Rough figures, taken from calculations and perturbed at random

## 4H-SiC, C_Si-F_i complex
approximate HSE06 results
remark: the host may rearrange around C_Si–F_i(+1); C_Si–F_i can rearrange into a lower defect
pair binding energy for a Fermi level at mid-gap: 0.3 eV

## HfZrO4 in Pc, complex of Y occupying one Zr site and Ta occupying one Hf site at nearest-neighbour separation, an ordered alloy
approximate HSE06 results
binding energy, neutral complex from neutral partners: 3.59 eV

## rock-salt MgO, vacancy on the Mg sublattice directly beside one H atom in an interstitial position
approximate HSE06 results
charge-conserving binding energy for v_Mg(-1) + H_i(+1) → v_Mg–H_i(0): 2.49 eV

## β-Ga2O3 in C2/m, Li_Ga-Li_Ga pair
approximate HSE06 results
binding energy associated with Li_Ga(-1) + Li_Ga(0) → Li_Ga–Li_Ga(-1): 1.23 eV

## β-Si3N4, B_Si-H_i pair
approximate HSE06 results
binding energy (positive if they attract) (B_Si(-1) + H_i(+1) → B_Si–H_i(0)): 1.68 eV

## wurtzite AlN, Ti substituting for Al immediately neighbouring a single Ge atom replacing Al
approximate HSE06 results
binding energy of the pair in charge state -1: 0.37 eV

## monoclinic HfO2, Si substituting for Hf paired with one Sc atom in place of a host Hf atom at nearest-neighbour distance
approximate HSE06 results
binding energy (positive if they attract) (Sc_Hf(-1) + Si_Hf(0) → Sc_Hf–Si_Hf(-1)): 0.08 eV

## diamond-cubic Ge in Fd-3m, B_Ge-C_Ge complex
approximate HSE06 results
neutral binding energy: -0.21 eV